Estimates, from a fitted model

Columns: ML-estimated Debye characteristic temperature [K]; ML-estimated thermal conductivity κ [W/(cm K)]; ML-estimated bulk modulus [GPa]; ML-estimated coefficient of linear thermal expansion [ppm/°C]
EuHg2P2: 193, 0.0237, 50, 15.3
InBa$_3$Br: 143, 0.0225, 22, 22.4
Rb$_8$Sn$_2$Pd$_{21}$O$_{18}$: 238, 0.0171, 72, 19.5
Be13Ba (Fm-3c): 838, 0.362, 90, 9.1
Al$_2$Hf$_2$Si$_4$Cd: 384, 0.206, 110, 10.3
Ba$_{0.89}$Ni$_{0.2}$Pd$_{3.8}$P$_{12}$: 379, 0.0401, 100, 9.5
CaFe$_2$Bi$_2$: 178, 0.057, 52, 18.1
Ba2Cu2Te2V1.25P0.75O13: 314, 0.0121, 55, 11.5
SbZrS3: 241, 0.0172, 35, 12.6
LaFe4Se12: 292, 0.0181, 61, 13.7
RuS2O6: 283, 0.0476, 25, 16.8
Ba3Ni(AlN)3: 291, 0.0228, 65, 13.9
Sr$_3$Tl: 144, 0.0222, 19, 24.2
Sr$_8$Ga$_{12.19}$Si$_{33.81}$: 378, 0.119, 75, 10.9
Ta0.98Ti0.98V0.0376Mn0.0024C2: 689, 0.291, 290, 7.4
Fe$_3$As$_2$: 310, 0.0333, 100, 17.5
Ga$_3$Te$_3$P: 223, 0.0182, 40, 10.8
NbGaPt$_2$: 182, 0.099, 200, 11.6
Sr$_4$Nb$_2$ZnIn$_2$O$_{13}$: 428, 0.0218, 150, 9.2
Sc$_6$Rh$_7$Al$_{15.3}$In$_{0.7}$: 419, 0.066, 140, 10.9
Sr$_4$ZnGe$_2$O$_9$: 396, 0.0179, 90, 11.3
Cs$_2$YAlSi$_4$O$_{12}$: 450, 0.0171, 68, 9.3
K$_3$Li$_5$O: 215, 0.388, 10, 44.9
Cs3GaBP3: 159, 0.0124, 19, 25.3